Estimated by a model fitted to DFT

formula	method	remark	result
Sr(001) on Sn-ended Ti2SnC(0001) (211 MAX structure)	ML-predicted r2SCAN+rVV10	this method has passed no lab check, and failed one on pairs that react	work of separation (WoS) 1.83 J m-2
YIr2(110) deposited on Cu3VSe4(100)	ML-predicted r2SCAN+rVV10	this method failed a lab check: work of separation	work of interfacial separation 1.93 J m-2
Ta(110) deposited on Ir(111)	ML-predicted r2SCAN+rVV10	-	work of interfacial separation 6.3 J m-2
Nd(0001) deposited on ScGe(001)	ML-predicted r2SCAN+rVV10	-	work of interfacial separation 2.02 J m-2
Y3Ge4(001) deposited on ZrSe3(001)	ML-predicted r2SCAN+rVV10	this method failed a lab check: work of separation	work of interfacial separation 1.25 J m-2
Pt(110) deposited on Li2O(111)	ML-predicted r2SCAN+rVV10	this method failed a lab check: work of separation	work of interfacial separation 1.47 J m-2
LaZn(111) deposited on ilmenite-type CaSnO3(0001)	ML-predicted r2SCAN+rVV10	this method failed a lab check: work of separation	work of interfacial separation 1.49 J m-2
TiB(101) deposited on MoP2(111)	ML-predicted r2SCAN+rVV10	-	work of interfacial separation 4.36 J m-2